Estimates, from a fitted model

# ML-estimated band gap [electronvolts]; ML-estimated energy of formation [eV/atom]; ML-estimated shear modulus [GPa]
Ba3Sn0.9Bi2.1Se8 = 0.8 -1.2 20.0
Na0.3K0.7AsSe2 = 1.9 -0.65 9.5
Al0.32Sn0.68O2 = 4.3 -2.3 112
Ca5B3HO9 = 6.3 -3.0 37.9
Cd0.7Eu0.3O = 2.1 -1.9 50.1
P212121 NiAsH5O5 = 4.1 -1.1 22.3
Na2Se5Si2 = 2.9 -0.9 9.3
Na2O2Zn = 3.4 -1.6 30.7
Eu2CO2Cl0.8I1.2 = 2.3 -2.3 17.1
Tl1.47Ag0.53MgSnS4 = 2.0 -0.71 15.0
NbRu2C6Cl7O6 = 2.1 -0.9 6.5
C3F6IMoO4 = 2.2 -1.6 7.5
P21/c P0.3Ge0.7PbSe3 = 1.5 -0.38 13.2
Pnma GdPrS3 = 2.1 -2.4 36.7
P21/c K3P3S12W2 = 1.9 -0.8 10.4
I41/a PbMo0.3W0.7O4 = 3.7 -1.9 24.5